These calculated values have been blurred a little, so none is exact

Si, aluminum–lithium defect pair (Al_{Si}–Li_{i}) by approximate DFT-HSE06 → binding energy (positive if they attract) (Fermi level at the conduction band's bottom) 0.62 eV
monoclinic HfO2 (space group P21/c), Lu on Hf's site next to Y on Hf's site by approximate DFT-HSE06 (remark: the host may rearrange around Lu_Hf–Y_Hf(+1); the host may rearrange around Y_Hf(+1)) → binding energy (positive if they attract) (Lu_Hf(0) + Y_Hf(+1) → Lu_Hf–Y_Hf(+1)) 1.15 eV
4H-SiC, nitrogen–oxygen defect pair (NC–OC) by approximate DFT-HSE06 → binding energy (positive if they attract) (between neutral defects) 0.7 eV
GaN, cadmium–zinc defect pair (CdGa–ZnGa) by approximate DFT-HSE06 → binding energy (positive if they attract) (Cd_Ga(0) + Zn_Ga(0) → Cd_Ga–Zn_Ga(0)) 0.39 eV
InGaZnO4 (space group P2/m), hafnium–lithium defect pair (HfIn–LiZn), modeled as an ordered alloy by approximate DFT-HSE06 → binding energy (positive if they attract) (Hf_In(+1) + Li_Zn(0) → Hf_In–Li_Zn(+1)) 0.13 eV
bixbyite In2O3 (space group Ia-3), N on O's site next to interstitial F by approximate DFT-HSE06 (remark: N_O–F_i(+3) can rearrange into a lower defect; N_O–F_i(+3) is lower with its parts further apart; N_O–F_i can rearrange into a lower defect; F_i can rearrange into a lower defect) → binding energy (positive if they attract) (N_O(+4) + F_i(-1) → N_O–F_i(+3)) 1.14 eV
h-BN (space group P63/mmc), boron–vacancy defect pair (BN–VN) by approximate DFT-HSE06 → binding energy (positive if they attract) (B_N(0) + v_N(0) → B_N–v_N(0)) 2 eV
wurtzite BeO (space group P63mc), vacancy of Be next to a vacancy of O by approximate DFT-HSE06 → binding energy (positive if they attract) (v_Be(-1) + v_O(+2) → v_Be–v_O(+1)) 2.28 eV
β-Si3N4 (space group P63/m), Mg on Si's site next to O on N's site by approximate DFT-HSE06 → binding energy (positive if they attract) (Fermi level at the valence band's top) 1.7 eV
alpha-quartz SiO2 (space group P3221), fluorine–vacancy defect pair (FO–VSi) by approximate DFT-HSE06 (remark: F_O–v_Si(-3) may not be converged; the host may rearrange around v_Si(-2)) → binding energy (positive if they attract) (F_O(-1) + v_Si(-2) → F_O–v_Si(-3)) 5.88 eV
diamond (C), magnesium–magnesium defect pair (MgC–MgC) by approximate DFT-HSE06 (remark: Mg_C–Mg_C(+2) is lower with its parts further apart; Mg_C–Mg_C(+2) may not be converged; a lower state of Mg_C–Mg_C(+2) may be missing) → binding energy (positive if they attract) (Mg_C(+1) + Mg_C(+1) → Mg_C–Mg_C(+2)) 2.62 eV